# Surrogate-model predictions for real and hypothetical materials (not simulated directly)

crystal	symmetry	system	method	formation energy of a pair of neighbouring anti-site defects [eV]
BaN₂	C2/c	pair of Ba_N and N_Ba antisite defects, charge: 0	ML-r²SCAN	7.12
Bi2S3	Pnma	S and Bi on each other's sites, charge: 0	ML-r²SCAN+rVV10	2.98
Ta4AuC3	P63/mmc	Au and Ta on each other's sites, charge: 0	ML-r²SCAN	3.42
Ag₂MgSiS₄	Pmn2₁	pair of Ag_Mg and Mg_Ag antisite defects, charge: 0	ML-r²SCAN	0.29